| compound | space group | system | theory | remark | result |
|---|---|---|---|---|---|
| CdGa₄Sb₄Te | R3m | (112̄0) surface plane | ML-r2SCAN+rVV10 | - | ionization potential 4.87 eV |
| FeAl₆(111) [Cmcm] contact to hafnium silicate (100) [I4₁/amd] | - | - | ML-r2SCAN+rVV10 with HSE06 band edges | this method failed a lab check | electron barrier 2.00 eV |